Machine-learning estimates, not calculations

Calculations on interstitial Sc diffusion in θ-aluminum(III) oxide [C2/m] (q=+3) with surrogate r2SCAN yield a migration barrier of 1.1 eV.
Calculations on the Si_Te-As_Te associate in zinc-blende cadmium(II) telluride [F-43m] with surrogate HSE06 yield a binding energy (positive if they attract) (between neutral defects) of 0.19 eV.
Calculations on the K_i-H_i associate in 2H-moly disulfide [P6_3/mmc] with ML-HSE06 yield a binding energy (positive if they attract) (Fermi level at the conduction band's bottom) of 0.78 eV.
Calculations on Ba on Ga's site next to O on N's site in wurtzite GaN [P63mc] with ML-predicted HSE06 yield a binding energy (positive if they attract) (between neutral defects) of 3.58 eV.
Calculations on the Fe_Al-B_Al associate in rhombohedral lanthanum aluminium oxide with ML-estimated HSE06 yield a binding energy (positive if they attract) (B_Al(+1) + Fe_Al(+2) → B_Al–Fe_Al(+3)) of 0.07 eV.
Calculations on the Cr_i-Ti_Ga associate in monoclinic gallium sesquioxide with ML-estimated HSE06 yield a binding energy (positive if they attract) (between neutral defects) of 0.12 eV.
With ML-estimated HSE06, we obtain for Cd on In's site next to Y on In's site in zinc-blende InP [F-43m] a binding energy (positive if they attract) (Cd_In(-1) + Y_In(0) → Cd_In–Y_In(-1)) of 0.01 eV.
Calculations on the Zr_In-S_O associate in bixbyite diindium trioxide [Ia-3] with ML-HSE06 (remark: shallow levels aren't counted) yield a transition level below conduction band (+7/+5) of 2.07 eV.
Calculations on the Vac_O-La_Zr associate in zirconium(IV) silicate [I4_1/amd] with surrogate HSE06 yield a binding energy (positive if they attract) (Fermi level at the valence band's top) of 0.56 eV.
With ML-predicted HSE06, we obtain for a potassium dopant on a titanium site next to a beryllium dopant on a titanium site in tetragonal TiSrO3 a binding energy (positive if they attract) (Fermi level at mid-gap) of 0.38 eV.
Calculations on the Ti_Zr-Ag_Zr associate in hafnium zirconate [Pc] (atomically ordered alloy) with surrogate HSE06 yield a binding energy (positive if they attract) (Ag_Zr(+1) + Ti_Zr(+1) → Ag_Zr–Ti_Zr(+2)) of 0.25 eV.
Calculations on the Zr_i-Al_Zr associate in monoclinic zirconium(IV) oxide [P2_1/c] with ML-HSE06 yield a binding energy (positive if they attract) (between neutral defects) of 4.84 eV.
With surrogate HSE06, we obtain for the Vac_Si-C_O associate in low quartz (silicon(IV) oxide) a binding energy (positive if they attract) (C_O(0) + v_Si(-1) → C_O–v_Si(-1)) of 6.52 eV.
Calculations on the Pd_Ge-Ga_Si associate in zinc-blende GeSi (atomically ordered alloy) with estimated HSE06 yield a binding energy (positive if they attract) (Ga_Si(-1) + Pd_Ge(+1) → Ga_Si–Pd_Ge(0)) of 0.63 eV.
With ML-predicted HSE06, we obtain for Ag on Si's site next to C on Si's site in 4H-SiC [P63mc] a binding energy (positive if they attract) (Fermi level at the conduction band's bottom) of 0.26 eV.
Calculations on the Vac_O-C_O associate in rutile germanium(IV) oxide with ML-estimated HSE06 (remark: shallow levels aren't counted) yield a transition level below conduction band (+4/+2) of 2.5 eV.